Values estimated by a neural network for materials that may not exist (not first-principles results)

When amorphous Sr50Ta50 oxide is calculated with ML-r2SCAN with HSE06's shift (remark: a learned potential made the glass; this method failed a lab check), the predicted Tauc gap is 5.19 eV. When Ta0.59Ba0.41Ox glass is calculated with ML-r2SCAN with HSE06's shift (remark: a learned potential made the glass; this method failed a lab check), the predicted Tauc gap is 5.18 eV. When CsInSnTe4 (space group Cc) is calculated with ML-r2SCAN+rVV10, the shear elastic modulus is 6.9 GPa. We ran ML-r²SCAN on InF3 (space group R-3c) and found that its static relative permittivity is 5.90. When Tl2Co3H2Ir3 (space group R3) is calculated with ML-r²SCAN, the bulk modulus B_0 is 127 GPa. When Cl on O's site in RbTmO2 (space group R-3m) is calculated with ML-r2SCAN with HSE06 band edges (remark: further charges may be stable; 4f levels left out), the (+1/0) level relative to the valence band maximum is 5.14 eV. When Sr8Mg21Cd14In3Sn2 (space group P6/mmm) is calculated with ML-r²SCAN, the bulk modulus B_0 is 39.1 GPa. When the ZnSe0.3125Te0.6875/AlAs0.6875Sb0.3125 heterojunction (substrate: GaSb(001)) is calculated with ML-HSE06 + spin-orbit coupling (remark: this method failed a lab check), the band offset CBM(AlAs0.6875Sb0.3125) − CBM(ZnSe0.3125Te0.6875) is -0.12 eV.